However they are worded, all statements below give machine-learned estimates of the named method's results, not calculations or measurements. Some random noise has been added.

At the estimated r2SCAN+rVV10 level, the film-substrate work of separation (including relaxation, with the impurity remaining on the surface where it is more stable) for the NiAl(110)/WSi-ended W5Si3(110) (W5Si3 structure) junction incorporating a sheet density of 5.2e14 S atoms per cm² (remark: this method has passed no lab check, and failed one on pairs that react) is about 1.48 J/m2.
If you need the best-site segregation energy (interface minus semiconductor interior) for an interstitial vanadium atom at an interface site in the MoSi2 (MoSi2 type)/Ge(110) stack (remark: an idealized interface), estimated r2SCAN gives -2.16 eV.
For the nearest-neighbour configuration of the Zr-on-Ge substitution and C at a site normally held by Ge in SiGe, ordered as zinc blende (the real alloy is random), the estimated HSE06 association energy (energy released on pairing, with all species neutral) is 0.4 eV.
We report the estimated HSE06 total binding energy (fully separated minus clustered, neutral charge states throughout) for a complex of one vacancy and one Bi and three Se on adjoining lattice sites in Si as 9.8 eV.
For the defect-pair binding energy of Na on the W sublattice adjacent to a single W vacancy in monolayer WS2 (remark: all defects neutral), estimated HSE06 yields 0.82 eV.
If estimated HSE06 is used for the vacancy-centred Sb2V cluster in Ge (Fd-3m) after capturing the Ag_i defect (remark: all defects neutral), the resulting binding energy of the added interstitial is 2.9 eV.
In this work, the pairwise binding energy for Ge substituting for Al and the Hf interstitial on neighbouring sites in AlAs (F-43m) (remark: all defects neutral) at the estimated HSE06 level is 0.79 eV.
The estimated r2SCAN+rVV10 number for the relaxed separation work of In(101) in contact with rock salt-type TaN(110) across an interface containing 12.9 S atoms per square nanometre (remark: this method has passed no lab check, and failed one on pairs that react) is about 1.4 J/m².
